Estimated by a model fitted to DFT

{"formula": "CuZn(110) on a La-ended X1 oxyorthosilicate-type La₂SiO₅(010) substrate", "xc": "ML-estimated r2SCAN+rVV10", "remark": "this method failed a lab check: a work of adhesion's change between two substrates", "ideal work of separation [J m⁻²]": 0.88}
{"formula": "Zn(0001) on YB6(111) (calcium hexaboride structure)", "xc": "ML-estimated r2SCAN+rVV10", "remark": "this method has passed no lab check, and failed one on pairs that react", "ideal work of separation [J m⁻²]": 1}
{"formula": "ZrB₂(112̄0) [P6/mmm] deposited on Rh(111) [Fm3̄m]", "xc": "ML-estimated r2SCAN+rVV10", "ideal work of separation [J m⁻²]": 5.1}
{"formula": "Ti₂GaN(0001) [P6₃/mmc] deposited on LaRh₂(110) [Fd3̄m]", "xc": "ML-estimated r2SCAN+rVV10", "ideal work of separation [J m⁻²]": 4.26}